Values estimated by a neural network (not calculations):

We ran ML-DFT-HSE06 on K2GdF5 (Pnma) and found that its estimated bandgap energy is 9.07 eV.
When BiGa$_2$AsS$_8$ (P$\bar{1}$) is calculated with ML-DFT-HSE06, the estimated bandgap energy is 2.14 eV.